Properties predicted by machine learning.

When amorphous Si$_{36.7}$Sr$_{2.3}$O$_{31.7}$N$_{29.3}$ is calculated with ML-r²SCAN+rVV10 (remark: a learned potential made the glass), the energy of formation ΔE$_f$ is -1.98 eV per atom.